Estimated by a model fitted to DFT

HfO2(001) [P42/nmc] with a Sc4C3(100) [I-43d] overlayer by ML-estimated r2SCAN+rVV10 -> work of separation (WoS) 2 J/m²
MgAg(100) [Pm-3m] with a Zr2InN(0001) [P63/mmc] overlayer by ML-estimated r2SCAN+rVV10 -> work of separation (WoS) 2.7 J/m²
NaCl(110) [Fm-3m] with a ZrGe2(010) [Cmcm] overlayer by ML-estimated r2SCAN+rVV10 (remark: this method failed a lab check: work of separation) -> work of separation (WoS) 0.4 J/m²
BeO(0001)A [P63mc] with a VIr3(111) [Pm-3m] overlayer by ML-estimated r2SCAN+rVV10 (remark: this method failed a lab check: work of separation) -> work of separation (WoS) 2.5 J/m²
Ir(001) on AlN(10−10) (wurtzite structure) by ML-estimated r2SCAN+rVV10 (remark: this method failed its lab check) -> interfacial cleavage energy 3.4 J/m²
Pm-3m YbHg(100) on Imma BaAg2(011) by ML-estimated r2SCAN+rVV10 -> work of separation (WoS) 1.5 J/m²
RbLuSe2(11-20) [R-3m] with a WS2(0001) [P63/mmc] overlayer by ML-estimated r2SCAN+rVV10 -> work of separation (WoS) 0.3 J/m²
BaNiO3(11-20) [P63/mmc] with a 4H SiC(10-10) overlayer by ML-estimated r2SCAN+rVV10 -> work of separation (WoS) 2.9 J/m²
MgO(100) [Fm-3m] with a LaH2(110) [Fm-3m] overlayer by ML-estimated r2SCAN+rVV10 (remark: this method failed a lab check: work of separation) -> work of separation (WoS) 0.7 J/m²
P63/mmc TiSe(10-10) on Fm-3m LuS(100) by ML-estimated r2SCAN+rVV10 -> work of separation (WoS) 0.8 J/m²
P4/mmm BaNb4O6(001) on Fm-3m SnF3(100) by ML-estimated r2SCAN+rVV10 (remark: this method failed a lab check: work of separation) -> work of separation (WoS) 1 J/m²
Bi2TeO5(100) [Aem2] with a LuS(100) [Fm-3m] overlayer by ML-estimated r2SCAN+rVV10 (remark: this method failed a lab check: work of separation) -> work of separation (WoS) 1.2 J/m²
Ni(001) in contact with MoSi2(001) by ML-estimated r2SCAN+rVV10 (remark: this method has passed no lab check, and failed one on pairs that react) -> interfacial cleavage energy 4.9 J/m²
Ti6O(0001) [P-31c] with a DyH2(110) [Fm-3m] overlayer by ML-estimated r2SCAN+rVV10 -> work of separation (WoS) 2.2 J/m²
R3m NiS(10-11) on I4/mcm Nb5Si3(101) by ML-estimated r2SCAN+rVV10 -> work of separation (WoS) 3.2 J/m²
GaSe(0001) [P-6m2] with a FeSi2(110) [Cmce] overlayer by ML-estimated r2SCAN+rVV10 -> work of separation (WoS) 0.4 J/m²